Values estimated by a neural network (not simulated directly):

ML-DFT-r2SCAN run on Sb3Hf/a-SiO2 stack (remark: a learned potential made the glass) finished: unrelaxed work of separation = 0.1 J/m²
ML-DFT-r2SCAN run on crystalline BeCr/a-Al2O3 stack (remark: a learned potential made the glass) finished: unrelaxed work of separation = 2.6 J/m²
ML-DFT-r2SCAN run on Cu3Au/a-HfO2 stack, with 2 O/nm² at the interface (remark: a learned potential made the glass) finished: unrelaxed work of separation = 2.1 J/m²
ML-DFT-r2SCAN run on crystalline Tc/a-HfO2 stack, with 4.5 O/nm² at the interface (remark: a learned potential made the glass) finished: unrelaxed work of separation = 2.3 J/m²
ML-DFT-r2SCAN run on Ni3Pt on amorphous Al2O3 (remark: a learned potential made the glass) finished: unrelaxed work of separation = 1.5 J/m²
ML-DFT-r2SCAN run on RuCu/a-ZrO2 stack (remark: a learned potential made the glass) finished: unrelaxed work of separation = 1.5 J/m²
ML-DFT-r2SCAN run on BeHf/a-HfO2 stack, with 4.5 O/nm² at the interface (remark: a learned potential made the glass) finished: unrelaxed work of separation = 3.6 J/m²
ML-DFT-r2SCAN run on Sc3Si/a-HfO2 stack (remark: a learned potential made the glass) finished: unrelaxed work of separation = 3.9 J/m²